Surrogate-model predictions

[surrogate r2SCAN+rVV10] Fm-3m TaC(100) on Pbca HfO2(010) (remark: this method failed a lab check: work of separation): work of separation = 1.7 J/m²
[surrogate r2SCAN+rVV10] hexagonal Cr2AlC(0001) on trigonal Li2CeP2(0001) (remark: this method failed a lab check: work of separation): work of separation = 2.3 J/m²
[surrogate r2SCAN+rVV10] P6/mmm YB2(11-20) on Cmcm ScGe2(001): work of separation = 2.4 J/m²
[surrogate r2SCAN+rVV10] I4mm BaSrTi2O6(110) [perovskite (100)] on Pm-3m Rb3AuO(100): work of separation = 0.8 J/m²
[surrogate r2SCAN+rVV10] La(111) on Ta2B(101) (CuAl2 structure) (remark: this method has passed no lab check, and failed one on pairs that react): work of separation = 3.1 J/m²
[surrogate r2SCAN+rVV10] rhombohedral MgCN2(01-12) on tetragonal SrAu2O4(100): work of separation = 1 J/m²
[surrogate r2SCAN+rVV10] Ta(110) coating on TaSi2(0001) (remark: this method has passed no lab check, and failed one on pairs that react): work of separation = 5.3 J/m²
[surrogate r2SCAN+rVV10] trigonal TiSe2(0001) on cubic KMnF3(111) (remark: this method failed a lab check: work of separation): work of separation = 0.3 J/m²
[surrogate r2SCAN+rVV10] hexagonal TaSi2(0001) on B2 VTc(110): work of separation = 5.1 J/m²
[surrogate r2SCAN+rVV10] cubic TiC(100) on rock-salt TbTe(100): work of separation = 1.3 J/m²
[surrogate r2SCAN+rVV10] β-Ta2N(0001) on rhombohedral MgTiO3(0001) (remark: this method failed a lab check: work of separation): work of separation = 3.2 J/m²
[surrogate r2SCAN+rVV10] body-centered tetragonal In(110) on trigonal CaMg2Sb2(0001) (remark: this method failed a lab check: work of separation): work of separation = 0.7 J/m²
[surrogate r2SCAN+rVV10] Pnnm CrB4(001) on P2/c ZnWO4(110) (remark: this method failed a lab check: work of separation): work of separation = 1.9 J/m²
[surrogate r2SCAN+rVV10] hexagonal Cd(0001) on bcc V(100): work of separation = 2.4 J/m²
[surrogate r2SCAN+rVV10] hexagonal AlN(10-10) on tetragonal Ag2BaGeS4(100): work of separation = 0.7 J/m²
[surrogate r2SCAN+rVV10] orthorhombic BaPdS2(110) on orthorhombic BaTiO3(010): work of separation = 0.7 J/m²
[surrogate r2SCAN+rVV10] tetragonal TiAl3(001) on tetragonal Cu2HgSiTe4(001) (remark: this method failed a lab check: work of separation): work of separation = 1.8 J/m²
[surrogate r2SCAN+rVV10] Fm-3m Cu(111) on I41/a CaWO4(101) (remark: this method failed a lab check: work of separation): work of separation = 0.7 J/m²
[surrogate r2SCAN+rVV10] cubic ScPt3(110) on rhombohedral CuInO2(11-20) (remark: this method failed a lab check: work of separation): work of separation = 2.7 J/m²
[surrogate r2SCAN+rVV10] Pnma TiSi(210) on P-62m TaN(10-10): work of separation = 3.6 J/m²
[surrogate r2SCAN+rVV10] cubic Ir3Ge7(110) on chalcopyrite ZnSnSb2(110) (remark: this method failed a lab check: work of separation): work of separation = 1.5 J/m²
[surrogate r2SCAN+rVV10] Sr(111) on B-ended MoB2(0001) (rhombohedral MoB2 structure) (remark: this method has passed no lab check, and failed one on pairs that react): work of separation = 2.9 J/m²
[surrogate r2SCAN+rVV10] cubic Cu3Au(111) on rhombohedral NaNO3(0001) (remark: this method failed a lab check: work of separation): work of separation = 0.4 J/m²
[surrogate r2SCAN+rVV10] Fm-3m Rh(111) on I-42d CuInSe2(101) (remark: this method failed a lab check: work of separation): work of separation = 2.1 J/m²